Output of a DFT surrogate for possibly hypothetical materials

ZrLiPO₄ (space group #39) by ML-r2SCAN+U -> hole effective mass 0.97 m0
Mo₂CCl₇ (space group #2) by ML-r2SCAN+U+rVV10 -> hole effective mass 13.3 m0
TlNbV2O8 (space group Pnma) by ML-r2SCAN -> hole effective mass 5.7 m0
Al₈Zr₃Mg₅SrN₁₆ (space group #8) by ML-r2SCAN -> hole effective mass 2.36 m0
SrTi2F10 (space group C2) by ML-r2SCAN -> hole effective mass 19.0 m0
C₅H₃BrCuCoS (space group #14) by ML-r2SCAN+rVV10 -> hole effective mass 5.2 m0
BaAl2P2 (space group P21/c) by ML-r2SCAN -> hole effective mass 0.99 m0
PuPb₂TiO₆ (space group #81) by ML-r2SCAN -> hole effective mass 3.7 m0
AuWCl₆ (space group #2) by ML-r2SCAN -> hole effective mass 4.6 m0
Ag3AuO2 (space group R-3m) by ML-r2SCAN -> hole effective mass 1.03 m0
ZrSc2In4Pb3Se8S6 (space group P-1) by ML-r2SCAN+rVV10 -> hole effective mass 0.71 m0
SnCa₄Se₂S₃ (space group #129) by ML-r2SCAN -> hole effective mass 0.133 m0
NbK₃O₂S₂ (space group #42) by ML-r2SCAN+rVV10 -> hole effective mass 2.19 m0
Bi₂Ge₂O₇ (space group #12) by ML-r2SCAN+rVV10, averaged at 300 K -> average hole effective mass 1.12 m0
CuAsS₂ (space group #166) by ML-r2SCAN+rVV10 -> hole effective mass 0.62 m0
NaBeFe₂P₃O₁₂ (space group #2) by ML-r2SCAN+U -> hole effective mass 8.4 m0
Ag₄InAlLa₂S₈ (space group #23) by ML-r2SCAN+rVV10 -> hole effective mass 0.47 m0
RbSrBr2Cl (space group P-1) by ML-r2SCAN+rVV10 -> hole effective mass 6.4 m0
Pd₃Na₂Rb₂CS₇ (space group #69) by ML-r2SCAN -> hole effective mass 2.55 m0
AlNaAs₂O₇ (space group #14) by ML-r2SCAN -> hole effective mass 4.9 m0
Sn₂Au₃Si₃P₆ (space group #217) by ML-r2SCAN -> hole effective mass 0.47 m0
CsMnS2 (space group C2/c) by ML-r2SCAN+rVV10 -> hole effective mass 3.2 m0
CoCO3 (space group Pnma) by ML-r2SCAN+U+rVV10 -> hole effective mass 4.5 m0
CdAl4Sb4Se (space group R3m) by an ML model of a calculation of effective masses (r2SCAN on HSE06's structure, without spin-orbit coupling) -> average hole effective mass 0.43 m0